# Neural-network predictions for known or invented materials

amorphous (ZrO2)0.882(WO3)0.092(La2O3)0.026; ML-r²SCAN+rVV10 (remark: a learned potential made the glass); mass density (ρ) 5.73 g cm⁻³
HfSiO4 with a crystalline ScTaN2 overlayer; ML-r2SCAN (remark: a learned potential made the glass; this method failed a lab check); gate electrode EWF 4.13 eV
YGa2 on AlSb(110); ML-r²SCAN with HSE06 band edges (remark: this method failed a lab check); barrier height ΦBn 0.83 eV
bilayer InSeI; ML-r²SCAN+rVV10 (remark: this method failed a lab check); work of separation 0.205 J m-2
CaC18 (P-62m), (22-41)-oriented surface; ML-r2SCAN; surface energy σ 2.04 J m-2
stack with a mixed oxide of yttrium (75%) and dysprosium (25%) between amorphous SiO2 and amorphous HfO2; ML-r2SCAN (remark: a learned potential made the glass; this method failed a lab check; the HfO2 is largely crystalline); Vt shift -0.390 V
amorphous (SiO2)0.866(ZrO2)0.062(B2O3)0.031(CaO)0.041; ML-r2SCAN (remark: a learned potential made the glass); zero-frequency dielectric constant 4.52
Hg0.5Mg0.5Se0.125Te0.875/AlGaSb (Al fraction 0.3125) (substrate: InP(110)); ML-HSE06 + SOC (remark: this method failed a lab check); conduction band discontinuity ΔEc (positive if higher in Al0.3125Ga0.6875Sb) 0.47 eV
Sr7PdAl16Te16Se16 (P2); ML-HSEsol; predicted band gap 1.51 eV
amorphous Al8Ge9Se83; ML-r²SCAN+rVV10 (remark: a learned potential made the glass); mass density (ρ) 4.13 g cm⁻³
ZrO2 with a CoZr overlayer, with 7 O/nm² at the interface; ML-r2SCAN (remark: a learned potential made the glass); work of adhesion Wad for rigid separation 3.39 J m-2
amorphous (Al2O3)0.67(B2O3)0.28(La2O3)0.05; ML-r²SCAN+rVV10 (remark: a learned potential made the glass); mass density (ρ) 3.10 g cm⁻³
CuAlSeTe (Cc); ML-r²SCAN+rVV10; ΔHf -0.57 eV/atom
LaTiGe3Mo2N2 (Pm); ML-r²SCAN+rVV10; bulk modulus B0 150 GPa
amorphous Si71H12C15N2 at 1.983 g/cm³; ML-r²SCAN+rVV10 (remark: a learned potential made the glass); elastic modulus 87 GPa
BaSrNb4O12 (P-1); ML-HSE06; predicted band gap 4.24 eV
Ca0.5Pb0.5TiO3/SrTiO3 (substrate: AgSbO3(001)); an ML model of a dielectric-dependent hybrid + SOC (remark: this method failed a lab check); conduction band discontinuity ΔEc (positive if higher in SrTiO3) 0.00 eV
amorphous Ge9Sb14Te77; ML-r²SCAN with HSE06's shift (remark: a learned potential made the glass; this method failed a lab check); predicted Tauc-plot optical bandgap 0.53 eV
amorphous Ti51Lu29Pb20 oxide; ML-r²SCAN+rVV10 (remark: a learned potential made the glass); mass density (ρ) 6.65 g cm⁻³
CoSi2(111) contact to 1L-ZrSe2; ML-r²SCAN+rVV10 with HSE06 band edges (remark: this method failed a lab check); barrier height ΦBn 0.30 eV
Ca2CrN2 (P-4m2), (100) surface; ML-r2SCAN; work function φ 2.71 eV
BaAu2Zn2 (I4/mmm); ML-r2SCAN; shear modulus G 15.1 GPa
Pd2Cu2Zn3 (C2/m); ML-r2SCAN; shear modulus G 40.4 GPa
amorphous Si74Mg26 oxynitride with 18% N; an ML model of a learned potential; mass density (ρ) 2.56 g cm⁻³